Surrogate-model predictions

With ML-r2SCAN, we obtain for migration of interstitial La in YF3 (Pnma) (orthorhombic, charge +3) a long-range migration barrier of 2.05 eV.

Calculations on the Mg_Si-N_Si pair in β-Si3N4 with surrogate HSE06 yield a binding energy of the neutral pair of 2.86 eV.

With ML-HSE06, we obtain for chlorine in an interstitial position next to vanadium in an interstitial position in anatase (titanium(IV) oxide) a binding energy (positive if they attract) (Cl_i(+1) + vanadium_i(+2) → Cl_i–vanadium_i(+3)) of 0.13 eV.

Calculations on H on Si's site next to P on C's site in 4H-SiC with ML-HSE06 (remark: shallow levels aren't counted) yield a transition level above valence band (-1/-2) of 2.18 eV.

With ML-predicted HSE06, we obtain for indium replacing an oxygen atom paired with the oxygen vacancy in bixbyite In2O3 (Ia-3) (remark: shallow levels aren't counted) a (+3/+1) level measured from the valence band maximum of 1.49 eV.

Calculations on P on Sc's site next to interstitial O in cubic Sc2O3 (Ia-3) with ML-HSE06 yield a fixed-charge binding energy (q = +2) of 0.32 eV.

With surrogate HSE06, we obtain for a nearest-neighbor pair of zinc in place of one tungsten atom and rhenium replacing a tungsten atom in 2H-WSe2 (P63/mmc) a binding energy (positive if they attract) (Re_W(0) + Zn_W(-2) → Re_W–Zn_W(-2)) of 0.99 eV.

Calculations on a nearest-neighbor pair of tungsten at a hafnium site and carbon at an oxygen site in m-HfO2 with surrogate HSE06 yield a binding energy of the +6 complex of -0.85 eV.